Estimates, from a fitted model

# ML-estimated formation enthalpy [eV/atom]; ML-estimated volume per atom [Å³]
CaNp₂: 0.00 28.7
ThPt₃: -1.05 18.37
USi: -0.44 20.2
cubic NpAu₂ (space group Fm3̄m): -0.51 20.7
Eu3BUO9: -3.39 13.18
NpV2O6: -2.95 11.77
PaCu2Br4Cl5: -1.24 27.9
B8NpZr: -0.58 9.63
Sc₂.₇₁Th₀.₂₉Fe₅O₁₂: -2.56 11.26
UTiNi₂: -0.29 15.42
tetragonal Th₂Cd (space group I4/mmm): -0.15 29.7
SrRb₂ThAs₂F₁₈: -3.12 16.63
ThPt₅: -0.70 17.91
AcZn2: -0.32 24.6
Pu4Mg: -0.17 24.7
EuDy₃Pa₃IO₁₃: -3.69 14.70
Y₁₂U₂SeO₂₆: -3.65 14.02
UZn₉Ag₆O₁₅: -1.44 13.00
Cs₆Na₂Pu₂NpBr₁₈: -2.01 37.5
CrH₂UO₅: -2.36 10.77
ThAlF₇: -4.16 13.48
Np₂S₅: -1.55 20.9
Y₂.₉Th₀.₁Fe₅O₁₂: -2.60 11.90
ULiO₃: -3.18 12.62